Estimates, from a fitted model

# ML-estimated modulus of rigidity [GPa]; ML-estimated enthalpy of formation from the elements [eV/atom]
P4/mbm Hf0.25Ce0.75B4: 139, -0.65
Al1.8Fe0.2O3: 118, -3.3
CaHF: 38.8, -2.5
W0.99Ta0.01: 162, -0.02
Nd2SrGa2O7: 82, -3.1
K4TlF7: 13.6, -2.7
TiMnNi2Sb2: 53, -0.47
Nb1.0379Er0.0321S2: 33.4, -1.2
NbFe2PO8: 51, -2.3
Cmcm Y0.08Sc0.92: 30.6, -0.14
S2PdO6: 12.1, -1.2
Ce2O2CAg2: 41.1, -1.7
La2TlV3O12: 35.2, -2.7
Cu6Si: 55, -0.07
Ba5Sc4O11: 49.8, -3.5
Zr0.94Pt0.06: 27.5, -0.21
Y4.2Sc0.8N4: 83, -1.7
Cs2K4Co2Ge3O11: 20.6, -1.9
Yb2Hf2O7: 97, -3.8
Be3Fe2Ti6O18: 88, -3.0
Nb3.76Ge0.24: 42.6, -0.09
Cd2Si: 33.3, 0.02
Mg3As1.99Te0.01: 25.7, -0.76
Cd0.1Mg1.9Zn0.49Sn0.5Bi0.01: 23.1, -0.18
Cl6TaTl: 6.4, -1.4
Ba2Pd0.3Ni0.7F6: 26.6, -3.5
Im-3 Ba0.42Ni4Sn7.78Sb4.22: 41.1, -0.27
Co3B2: 110, -0.27
Er2Mo4C3N3: 117, -0.65
P6_3/mmc Zr0.87Ti2.13Sn1.1C1.8: 104, -0.9
Mn0.976Al0.011Sr0.003Mg0.001CO3: 47.8, -1.9